crystal & symmetry & system & theory & E_vac − E_VBM [eV] \\
\hline
Cs2AlHF4(101) slab & Pnma & from the bulk band edges & ML-DFT-r2SCAN & 5.44 \\
Sr3GeO5(100) slab & P4/ncc & from the bulk band edges & ML-DFT-HSE06 & 4.01 \\
Mn2ThO6 & P-31m & (0001) surface, from the bulk band edges & ML-DFT-HSE06 & 6.36 \\
Sc3YO6(111) slab & Ia-3 & from the bulk band edges & ML-DFT-r2SCAN & 6.43 \\
VIO5 & P21 & (012) surface, from the bulk band edges & ML-DFT-r2SCAN & 8.38 \\
GdGaS3(10-10) slab & P63cm & from the bulk band edges & ML-DFT-HSE06 & 6.08 \\
(O2)Bi2F6(001) slab & Cmce & from the bulk band edges & ML-DFT-r2SCAN & 7.84 \\
AlTaO4(10-10) slab & P-62m & from the bulk band edges & ML-DFT-HSE06 & 8.50 \\
GeSi7C8 & P3m1 & (10-13) surface, from the bulk band edges & ML-DFT-r2SCAN & 5.84 \\
SnVO(PO4) & P-1 & (11-1)-oriented surface, from the bulk band edges & ML-DFT-HSE06 & 5.71 \\
Sr2Ge3O8 & C2/m & (100) surface, from the bulk band edges & ML-DFT-HSE06 & 3.37 \\
Sr2Hf3O8(100) slab & C2/m & from the bulk band edges & ML-DFT-HSE06 & 4.32 \\